# Properties predicted by machine learning for known or invented materials (not first-principles results)

crystal, theory, remark, n-type SBH [eV]
hexagonal Ta2AlC(0001)/cubic AlSb(100) interface, ML-r2SCAN+rVV10 with HSE06 band edges, this method failed a lab check, 1.10
cubic Fe(100)/trigonal CaMg2Bi2(0001) interface, ML-r2SCAN+rVV10 with HSE06 band edges, this method failed a lab check, 0.32